Machine-learning estimates, not calculations

Formula & Theory & Remark & Work of separation [J/m²] \\
\hline
rhombohedral YOF(01$\bar{1}$2) covered by hexagonal La(0001) & estimated r2SCAN+rVV10 & this method failed a lab check: work of separation & 1.42 \\
hexagonal Hf(0001) covered by tetragonal Sn(110) & estimated r2SCAN+rVV10 & - & 2.93 \\
Im-3m Li(110) on P3221 SiO2(10-10) & estimated r2SCAN+rVV10 & this method failed a lab check: work of separation & 3.33 \\
cubic GaN(110) covered by tetragonal TiSb$_{2}$(101) & estimated r2SCAN+rVV10 & this method failed a lab check: work of separation & 2.26 \\
orthorhombic SrZnO$_{2}$(001) covered by hexagonal ZnO(0001)A & estimated r2SCAN+rVV10 & - & 2.25 \\
hexagonal MgTe(11$\bar{2}$0) covered by cubic TaIr$_{3}$(100) & estimated r2SCAN+rVV10 & this method failed a lab check: work of separation & 2.43 \\
Ti(0001) on NiSi(111) (MnP structure) & estimated r2SCAN+rVV10 & this method has passed no lab check, and failed one on pairs that react & 4.61 \\
tetragonal TaMoN (001) on rhombohedral RbLaS₂ (101̄4) & estimated r2SCAN+rVV10 & this method failed a lab check: work of separation & 0.91 \\
orthorhombic Pd$_{2}$B(101) covered by tetragonal TiAl$_{3}$(112) & estimated r2SCAN+rVV10 & - & 3.58 \\
Pm-3m PrCd(110) on I4/mmm TiGa3(112) & estimated r2SCAN+rVV10 & - & 2.18 \\
vacancy-ordered double perovskite Cs$_{2}$ZrCl$_{6}$(110) covered by orthorhombic Pd$_{7}$Se$_{4}$(010) & estimated r2SCAN+rVV10 & this method failed a lab check: work of separation & 0.36 \\
orthorhombic IrGe(011) covered by hexagonal TiB$_{2}$(0001) & estimated r2SCAN+rVV10 & - & 4.66 \\